Machine-learning estimates for materials that may not exist (not calculations)

[ML-r2SCAN+rVV10 with HSE06 band edges] hexagonal Ta₂GaC(0001) on kesterite Cu₂ZnSnS₄(100) (remark: this method failed a lab check): n-type barrier height = 0.58 eV
[ML-r2SCAN+rVV10 with HSE06 band edges] fcc Ag(111) on cubic BaO(100) (remark: this method failed a lab check): n-type barrier height = 1.61 eV
[ML-r2SCAN+rVV10 with HSE06 band edges] P-6m2 MoC(10-10) on R-3m RbSmSe2(10-14) (remark: this method failed a lab check; 4f levels left out): n-type barrier height = 1.04 eV
[ML-r2SCAN+rVV10 with HSE06 band edges] Pnma Ni2Si(100) on P42/mnm MgH2(110), fit 4 (remark: this method failed a lab check): n-type barrier height = 1.74 eV
[ML-r2SCAN+rVV10 with HSE06 band edges] cubic ZrN(100) on tetragonal AgInSe₂(110), coincidence cell 2 (remark: this method failed a lab check): n-type barrier height = -0.12 eV
[ML-r2SCAN+rVV10 with HSE06 band edges] L12 NbRh₃(100) on cubic RuGe(100) (remark: this method failed a lab check): n-type barrier height = 0.32 eV
[ML-r2SCAN+rVV10 with HSE06 band edges] fcc Ag(110) on monoclinic LaNbO₄(110) (remark: this method failed a lab check): n-type barrier height = 2.14 eV
[ML-r2SCAN+rVV10 with HSE06 band edges] fcc Pd(111) on columbite MgNb₂O₆(110) (remark: this method failed a lab check): n-type barrier height = 1.93 eV
[ML-r2SCAN+rVV10 with HSE06 band edges] cubic LaPb₃(110) on tetragonal Pb₂ZrTiO₆(110) [perovskite (100)] (remark: this method failed a lab check): n-type barrier height = 0.32 eV
[ML-r2SCAN+rVV10 with HSE06 band edges] B20 PdGa(111) on cubic SrTiO₃(100) (remark: this method failed a lab check): n-type barrier height = 0.34 eV
[ML-r2SCAN+rVV10 with HSE06 band edges] hexagonal NbB₂(101̄1) on trigonal MgI₂(0001) (remark: this method failed a lab check): n-type barrier height = 1.08 eV
[ML-r2SCAN+rVV10 with HSE06 band edges] cubic Ir(111) on cubic C(111) (remark: this method failed a lab check): n-type barrier height = 4.43 eV
[ML-r2SCAN+rVV10 with HSE06 band edges] Pm-3m Ni3Ge(100) on I-42d AgGaTe2(103) (remark: this method failed a lab check): n-type barrier height = 0.58 eV
[ML-r2SCAN+rVV10 with HSE06 band edges] hcp Tl(0001) on cubic CsCl(110) (remark: this method failed a lab check): n-type barrier height = 2.81 eV
[ML-r2SCAN+rVV10 with HSE06 band edges] orthorhombic CoB(001) on cubic Ge(100) (remark: this method failed a lab check): n-type barrier height = 0.63 eV
[ML-r2SCAN+rVV10 with HSE06 band edges] tetragonal WSi₂(001) on rhombohedral RbIO₃(112̄0) (remark: this method failed a lab check): n-type barrier height = 1.14 eV